## Ra2GdZrTlCuO6 (Cmm2)
ML-r2SCAN+rVV10 results
estimated least direct gap: 1.24 eV

## MgCdGeAs4 (Pnma)
ML-r2SCAN shifted to the HSE06 gap results
onset of direct absorption at 1 per μm: 1.38 eV

## PbPaI6 (R-3)
ML-r2SCAN+rVV10 results
density: 5.75 g/cm³

## CaLaAgS3 (Cmcm)
ML-r2SCAN with spin–orbit coupling results
conduction spin splitting coefficient α: 0.0000 eV Å

## cubic NaCl(100) grown on cubic LaSb(100)
ML-r2SCAN+rVV10 results
shortest distance across: 3.12 Å

## Sr4CoNbO8 (Cmmm), at 300 K
ML-r2SCAN+U results
frequency below which heat is carried (90%): 274 cm-1

## VRh2Pd (P4/mmm)
ML-DFT-r2SCAN results
reflectance (450 nm): 72.2 %

## Ge3MoO8 (C2/m)
ML-r2SCAN with spin–orbit coupling results
conduction spin splitting: 0.0 meV

## Sm3SbO7 (P-1)
ML-DFT-r2SCAN results
reflectance below the gap: 0.114

## La5SnGa2 (I4/mcm)
ML-DFT-r2SCAN results
elastic constant (C12): 27 GPa

## RbTl2TaSe4 (I-42m)
ML-r2SCAN shifted to the HSE06 gap with spin–orbit coupling results
birefringence at long wavelengths: 0.176

## CaCuGa4 (Pmma)
ML-DFT-r2SCAN results
lowest plasmon: 13.6 eV

## Bi2ThO4I2 (I4/mmm)
ML-r2SCAN+rVV10 results
density: 8.31 g/cm³

## interface between Fe(110) and B2O3(01−11)
ML-r2SCAN+rVV10 results
remark: this method failed a lab check
contact angle: 138 degrees

## La4N2Se3 (C2/m), at 300 K
ML-DFT-r2SCAN results
median speed (heat carriers): 1.96 km/s

## CuAuPt4As (P4/mmm)
ML-DFT-r2SCAN results
sunlight absorbed by an opaque piece: 34.6 %

## TbPO4 (I4_1/acd), (001) surface plane
ML-DFT-r2SCAN results
filled surface states above valence top: 0.473 eV

## W(110) on Ta2O5(110) (B-type pentoxide structure)
ML-r2SCAN+rVV10 results
remark: this method failed a lab check
contact angle: 125 degrees

## ordered Ba0.5Ca1.5Si (Pmc2_1), at 300 K
ML-DFT-r2SCAN results
lattice thermal conductivity in 100 nm grains: 1.13 W/(m K)

## RhSb on an AlAs(110) substrate
ML-r2SCAN with HSE06 band edges results
remark: this method failed a lab check
hole barrier: 1.01 eV

## cubic YMg(100) grown on rhombohedral AlF3(10-11)
ML-r2SCAN+rVV10 results
interface dipole: -2.46 eV

## Zr2IrGa3 (P-6m2)
ML-DFT-r2SCAN results
highest plasma frequency: 3.58 eV

## CaBi2SnO6 (R-3)
ML-r2SCAN shifted to the HSE06 gap results
birefringence at 589 nm: 0.087

## Mg2MnWN4 (I-42m)
ML-r2SCAN and HSE06 results
largest shear d: 8.0 pC/N